Formula	Space group	Method	Plasma frequency [eV]
Ga2 Pt2 Rh1 Zr1	P-6m2, no. 187	ML-r2SCAN	4.59